Surrogate-model predictions

{"formula": "Fdd2 Y3Ge5(001) on Pm-3m NbO(100)", "xc": "ML-predicted r2SCAN+rVV10", "work of separation [J/m²]": 3.8}
{"formula": "cubic TaN(100)/Ge(100)", "xc": "ML-predicted r2SCAN+rVV10", "remark": "this method failed a lab check: work of separation", "work of separation [J/m²]": 1.7}
{"formula": "Sc-terminated ScB2(11−21)/Cr(110) interface", "xc": "ML-predicted r2SCAN+rVV10", "remark": "this method has passed no lab check, and failed one on pairs that react", "work of separation [J/m²]": 2.7}
{"formula": "NaInSe2(10-14)/Cu3NbSe4(100)", "xc": "ML-predicted r2SCAN+rVV10", "work of separation [J/m²]": 0.7}
{"formula": "Pd2Si(11-21)/RuB2(001)", "xc": "ML-predicted r2SCAN+rVV10", "work of separation [J/m²]": 3.5}
{"formula": "HfC(100)/Ge(100)", "xc": "ML-predicted r2SCAN+rVV10", "remark": "this method failed a lab check: work of separation", "work of separation [J/m²]": 1.5}
{"formula": "KO(111)/BaSiO3(001)", "xc": "ML-predicted r2SCAN+rVV10", "work of separation [J/m²]": 0.5}
{"formula": "F-43m InAs(110) on Ia-3 Mg3P2(110)", "xc": "ML-predicted r2SCAN+rVV10", "work of separation [J/m²]": 1.5}
{"formula": "P42/mnm GeO2(100) on P21/c NdSe2(100)", "xc": "ML-predicted r2SCAN+rVV10", "work of separation [J/m²]": 0.8}
{"formula": "TiRu(100)/SrTl(100)", "xc": "ML-predicted r2SCAN+rVV10", "work of separation [J/m²]": 2.5}
{"formula": "fcc Co(100)/W5Si3(100)", "xc": "ML-predicted r2SCAN+rVV10", "work of separation [J/m²]": 3.2}
{"formula": "Ga2Te5(121)/NiO(100)", "xc": "ML-predicted r2SCAN+rVV10", "work of separation [J/m²]": 0.7}
{"formula": "Sm2O2Te(101)/BaTiF6(10-10)", "xc": "ML-predicted r2SCAN+rVV10", "work of separation [J/m²]": 0.6}
{"formula": "IrO2(101)/MoSi2(001)", "xc": "ML-predicted r2SCAN+rVV10", "work of separation [J/m²]": 3.6}
{"formula": "trigonal GeO2(10-10)/CaF2(111)", "xc": "ML-predicted r2SCAN+rVV10", "work of separation [J/m²]": 1.3}
{"formula": "CrO2(101)/Ta2Te3(20-1)", "xc": "ML-predicted r2SCAN+rVV10", "work of separation [J/m²]": 0.7}
{"formula": "YAlO3(100)/Tl(0001) interface", "xc": "ML-predicted r2SCAN+rVV10", "remark": "this method failed a lab check: a work of adhesion's change between two substrates", "work of separation [J/m²]": 0.6}
{"formula": "tetragonal ZrO2(001)/hexagonal GaN(11-20)", "xc": "ML-predicted r2SCAN+rVV10", "work of separation [J/m²]": 1.3}
{"formula": "Fm-3m Au(111) on Pm-3n Mo3Si(100)", "xc": "ML-predicted r2SCAN+rVV10", "work of separation [J/m²]": 3}
{"formula": "I4/mmm La2BiO2(103) on R-3m RbHoSe2(10-14)", "xc": "ML-predicted r2SCAN+rVV10", "remark": "this method failed a lab check: work of separation", "work of separation [J/m²]": 1}
{"formula": "Fd-3m C(100) on Cmce KO(110)", "xc": "ML-predicted r2SCAN+rVV10", "work of separation [J/m²]": 0.9}
{"formula": "Mg(10-11)/Ca3WO6(10-1)", "xc": "ML-predicted r2SCAN+rVV10", "remark": "this method failed a lab check: work of separation", "work of separation [J/m²]": 1.3}
{"formula": "R-3 Pd20Te7(11-20) on P63/mmc Pm(0001)", "xc": "ML-predicted r2SCAN+rVV10", "work of separation [J/m²]": 3.2}
{"formula": "P-3m1 Sb2Te(0001) on P63/mcm Zr5Al3C(0001)", "xc": "ML-predicted r2SCAN+rVV10", "work of separation [J/m²]": 2.2}
{"formula": "ZrB12(110)/MgSiN2(010)", "xc": "ML-predicted r2SCAN+rVV10", "remark": "this method failed a lab check: work of separation", "work of separation [J/m²]": 3.1}
{"formula": "Ta(110)/Fe4N(111)", "xc": "ML-predicted r2SCAN+rVV10", "work of separation [J/m²]": 4.8}
{"formula": "Cmcm CaAg(111) on C2/m Ni3Sn4(001)", "xc": "ML-predicted r2SCAN+rVV10", "work of separation [J/m²]": 1.8}
{"formula": "NdZn(110)/SiC(110) (F-43m)", "xc": "ML-predicted r2SCAN+rVV10", "remark": "this method failed a lab check: work of separation", "work of separation [J/m²]": 2.9}
{"formula": "P63/mmc WB2(0001) on Cmcm ZrTe5(010)", "xc": "ML-predicted r2SCAN+rVV10", "work of separation [J/m²]": 2}
{"formula": "SiC(110) (F-43m)/ZnSnSb2(110)", "xc": "ML-predicted r2SCAN+rVV10", "work of separation [J/m²]": 1.5}
{"formula": "Pm-3m SrTl(100) on Cmcm La3TaO7(001)", "xc": "ML-predicted r2SCAN+rVV10", "remark": "this method failed a lab check: work of separation", "work of separation [J/m²]": 0.7}
{"formula": "Pm-3m Fe4N(111) on F-43m CdTe(110)", "xc": "ML-predicted r2SCAN+rVV10", "remark": "this method failed a lab check: work of separation", "work of separation [J/m²]": 1.8}